Machine-learning estimates for materials that may not exist (not first-principles results):

OsW on amorphous Al$_2$O$_3$ by ML-r²SCAN (remark: a learned potential made the glass; this method failed a lab check) => metal gate effective work function 4.28 eV
YO(BrO3) in Pca21, (010) surface by ML-r2SCAN+rVV10 => ionization potential 7.22 eV
GaN/amorphous Si$_{0.9}$Zn$_{0.1}$S$_{1.9}$ interface by ML-r2SCAN with hybrid band edges (remark: a learned potential made the glass; this method failed a lab check) => ΔE$_c$ (Si$_{0.9}$Zn$_{0.1}$S$_{1.9}$ relative to GaN) 2.31 eV
BaCoTe2O7 in Ama2, N on O's site by ML-r2SCAN with HSE06 band edges (remark: further charges may be stable) => ε(0/-) − E$_v$ 1.65 eV
La$_4$Si$_2$O$_7$Se$_3$ in I4$_1$/amd, substitutional neodymium impurity at the lanthanum site, in the growth regime where the defect forms most readily by ML-r2SCAN with HSE06 band edges (remark: further charges may be stable) => E$_{form}$ (E$_F$ at midgap) 0.05 eV
BiLa$_3$Te$_6$ in P2$_1$/m by ML-r2SCAN+rVV10 (remark: without LO-TO splitting) => ω$_{max}$(Γ) 156 cm-1
Gd$_2$Co$_{12}$P$_7$ in P$\bar{6}$, (21$\bar{3}$1) facet by ML-r²SCAN => WF 4.09 eV
RhZr on amorphous HfO2 by ML-r²SCAN (remark: a learned potential made the glass) => ideal work of separation with unrelaxed surfaces 3.22 J/m^2
CdAlSiAs$_3$ in Cm by ML-HSE06 => predicted E$_{gap}$ 1.08 eV
Ti(0001)/Ta$_2$O$_5$(100) (B-type pentoxide type) by ML-r2SCAN+rVV10 with HSE06 band edges => electron Schottky barrier 0.77 eV
Fm-3m Pt(111) on P212121 BaSiO3(001) by ML-r2SCAN+rVV10 (remark: this method failed a lab check) => ideal work of separation (W$_{sep}$) 0.96 J/m^2
MgBeSn$_2$As$_4$ in I$\bar{4}$, substitutional manganese impurity at the tin site, in the growth regime where the defect forms most readily by ML-r2SCAN+rVV10 with HSE06 band edges (remark: further charges may be stable) => E$_{form}$ (E$_F$ at midgap) 1.11 eV
Rb3AuSe2 in R-3c, interstitial Se, in the growth that favours it most by ML-r2SCAN+rVV10 with HSE06 band edges (remark: further charges may be stable) => E$_{form}$ (E$_F$ at midgap) 0.90 eV
C$_{13}$H$_{18}$N$_4$O$_2$ in P$\bar{1}$, (001) facet, from the bulk band edges by ML-HSE06 => ionization potential 5.76 eV
Y$_3$Lu$_2$Cu$_5$Te$_{10}$ in R$\bar{3}$m by ML-HSE06 => high-frequency dielectric constant 8.9
glassy (In$_2$O$_3$)$_{0.205}$(ZrO$_2$)$_{0.301}$(GeO$_2$)$_{0.289}$(ZnO)$_{0.205}$ by ML-r2SCAN+rVV10 (remark: a learned potential made the glass) => energy of formation -2.26 eV atom⁻¹
FeCoBiF8 in P-4b2, (110) surface, from the bulk band edges by ML-r2SCAN+U => ionization potential 7.57 eV
ML PtS$_2$ supported on 1T-TaS$_2$ by ML-r2SCAN+rVV10 => work of separation without relaxation 0.28 J/m^2
NaTaNb$_2$O$_8$ in C2/c by ML-HSE06 => high-frequency dielectric constant 4.36
vacancy-ordered double perovskite rubidium hexaiodoplatinate(IV) by ML-GW (G0W0 from r2SCAN) => predicted E$_{gap}$ 1.62 eV
K$_3$AuO(110) (Pm$\bar{3}$m) grown on TiNiSn(110) (F$\bar{4}$3m) by ML-r2SCAN+rVV10 with HSE06 band edges => valence band discontinuity ΔE$_v$ (positive if higher in K$_3$AuO) -0.87 eV
Ca$_3$OsO$_6$F$_2$ in P2$_1$2$_1$2 by ML-HSE06 => predicted E$_{gap}$ 2.69 eV
K2HgF6 in Pmn21 by ML-r²SCAN => bulk elastic modulus 25.3 GPa
crystalline BeZrN$_2$ on amorphous Al$_2$O$_3$, with 2 interfacial O atoms per nm² by ML-r²SCAN (remark: a learned potential made the glass) => ideal work of separation with unrelaxed surfaces 3.26 J/m^2
Cu$_6$AmO$_8$Cl in Fm$\bar{3}$m by ML-r2SCAN+U => plasma frequency 0.86 eV
Al$_{39}$N$_{41}$ in Cm by ML-HSE06 => E$_f$ -1.39 eV atom⁻¹
Li12Mn5ZnO15 in R-3m by ML-r2SCAN+U+rVV10 => predicted E$_{gap}$ 1.43 eV
Ga$_6$AlTcSi$_8$O$_{28}$ in P1 by ML-r²SCAN => predicted E$_{gap}$ 1.44 eV
W2Re2Al3 in I4/mmm by ML-r2SCAN, quasi-harmonic to first order => mean linear thermal expansion coefficient at 300 K from r2SCAN 6.4 ppm/°C
Ba$_2$Zn$_2$Ca$_2$Mn$_2$As$_2$Te$_5$ in I$\bar{4}$m2 by ML-HSE06 => predicted E$_{gap}$ 1.23 eV
Cs$_2$Ce(BO$_3$)$_2$ in R$\bar{3}$m, substitutional nitrogen impurity at the oxygen site by ML-HSE06 (remark: further charges may be stable) => ε(0/-) − E$_v$ 2.18 eV
C$_9$H$_7$NO$_4$Zn in C2/c, substitutional fluorine impurity at the oxygen site by ML-r2SCAN+rVV10 with HSE06 band edges (remark: further charges may be stable) => ε(0/-) − E$_v$ 4.46 eV